{"compound": "calcium metagermanate", "space_group": "P-1", "system": "Ge vacancy defect (v_{Ge})", "method": "ML-hybrid DFT (HSE06)", "remark": "further charges may be stable", "E(+/0) - E_VBM [eV]": 1.73}